ML-r2SCAN meta-GGA gives a dilute Cr solute in hafnium metal (Hf) (space group P63/mmc) an enthalpy of solution from the pure element of 0.82 eV.
ML-r2SCAN with HSE06's shift gives amorphous germanium-silicon-selenium (40 at.% Ge, 35 at.% Si and 25 at.% Se) (remark: a learned potential made the glass; this method failed a lab check) a predicted Tauc optical gap of 0.92 eV.
ML-r2SCAN+rVV10 predicts that carbon ditelluride (CTe2) (space group I-42d) has an E_f of 0.26 eV atom⁻¹.
ML-QSGW predicts that Rb2Fr4Cd2O5 (space group C2/m) has a predicted E_gap of 3.84 eV.
ML-r2SCAN meta-GGA predicts that SrAl2PtCO8 (space group R-3) (300 K) has a lattice contribution to thermal conductivity in the isotopically pure limit of 6.5 W/(m K).
ML-r2SCAN meta-GGA predicts that a (100) slab of barium metatantalate (BaTa2O6) (space group C2/c) has a valence band maximum below the vacuum level of 5.72 eV.
ML-r2SCAN with HSE06's shift predicts that a-Al-K-Si-Ca-O (cation ratio Al:K:Si:Ca = 40:32:17:11) (remark: a learned potential made the glass; this method failed a lab check) has a predicted Tauc optical gap of 5.26 eV.
ML-r2SCANh predicts that Be2Ti3O8 (space group C2/m) (remark: without LO-TO splitting) has a top zone-centre optical mode of 843 cm-1.
ML-r2SCAN meta-GGA predicts that HfO2 covered by largely disordered CaLa, with 4.5 interfacial O atoms per nm² (remark: a learned potential made the glass) has a work of separation W_sep without relaxation of 3.54 J/m^2.
ML-r2SCAN+U and HSE06 gives CaMnF4 (space group I4/mcm) an ε(0) of 9.3.
ML-r2SCAN+rVV10 gives a neutral vacancy on the N sublattice in La2PtN2 (space group P6422) (N-rich conditions) a formation enthalpy of 2.09 eV.
ML-r2SCAN+rVV10 predicts that Hg2P2Se6 (space group C2/c) has a hole effective mass of 1.11 m0.
ML-r2SCAN meta-GGA gives a (110)-oriented Pt2CrAl surface (space group Fm-3m) a HCOO adsorption energy using the regularized-restored SCAN (r²SCAN) functional of -2.14 eV.
ML-r2SCAN+U gives Sr16ZnSc7Mo8O48 (space group P2) an E_f of -3.05 eV atom⁻¹.
ML-r2SCAN with HSE06 band edges predicts that the Ti3Cu4/ZnO(10-10) metal-semiconductor junction (remark: this method failed a lab check) has a Schottky barrier Φ_n of -0.26 eV.
ML-RPBE gives a (11-20)-oriented Rh6TiSi2 surface (space group P-6) a *CO adsorption energy ΔE from RPBE of -1.88 eV.
ML-r2SCAN+rVV10 with HSE06 band edges gives a MgS(100)/Ca3SnO(100) heterostructure a VBO (MgS − Ca3SnO) of -4.01 eV.
ML-r2SCAN meta-GGA predicts that a (150)-oriented CaFe2S4 surface (space group Cccm) has a valence band maximum below the vacuum level of 6.02 eV.
ML-r2SCAN+rVV10 gives NbSi2(0001) with a Pd(001) overlayer (remark: this method failed a lab check) a work of separation (WoS) of 4.84 J/m^2.
ML-r2SCAN+U and HSE06 predicts that Na2Zn3(PO4)2(OH)2 (space group C2/m) has a high-frequency dielectric constant of 2.49.
ML-r2SCAN meta-GGA gives a-Si-Ba-Ca-O (cation ratio Si:Ba:Ca = 69:17:14) (remark: a learned potential made the glass) a static dielectric constant ε_0 of 7.29.
ML-r2SCAN meta-GGA gives YIrSn2Al2 (space group Cmcm) a shear modulus of elasticity of 54 GPa.
ML-r2SCAN meta-GGA predicts that HfTeO4 (space group I41md) (remark: without LO-TO splitting) has a top zone-centre optical mode of 771 cm-1.
ML-HSE06 with spin–orbit coupling gives an InxGa1−xAs (x = 0.5)/AlAs heterostructure, strained to In0.625Al0.375As (001) (remark: this method failed a lab check) a VBO (In0.5Ga0.5As − AlAs) of 0.38 eV.
ML-HSE06 with spin–orbit coupling gives a Si1−xGex (x = 0.28125)/Si1−xGex (x = 0.96875) heterostructure, strained to Si0.5Ge0.5 (001) (remark: this method failed a lab check) a CBO (Si0.03125Ge0.96875 − Si0.71875Ge0.28125) of 0.44 eV.
ML-r2SCAN with hybrid band edges predicts that Sr0.8Al0.2O1.1 on GaN (remark: a learned potential made the glass; this method failed a lab check) has a CBO (Sr0.8Al0.2O1.1 − GaN) of 1.46 eV.
ML-HSE06 hybrid DFT predicts that C24H20BK (space group I-42m) has a high-frequency dielectric constant of 2.65.
ML-r2SCAN meta-GGA predicts that Mg2Zn4Si2Ag4Rh11 (space group P4/mmm) has a predicted E_gap of 0.00 eV.
ML-r2SCAN meta-GGA gives amorphous La47Si40Al13 oxynitride with 27% N (remark: a learned potential made the glass) a predicted electronic gap counting tail states of 3.20 eV.
ML-r2SCAN meta-GGA gives Sr2CaRh2 (space group Immm) a mean linear CTE at 300 K of 13.8 10⁻⁶/K.
ML-DFT (PBEsol) predicts that CaScRh4 (space group P63) has a bulk modulus B of 162 GPa.
ML-r2SCAN meta-GGA gives amorphous antimony-phosphorus-tellurium (49 at.% Sb, 12 at.% P and 39 at.% Te) (remark: a learned potential made the glass) a static dielectric constant ε_0 of 41.8.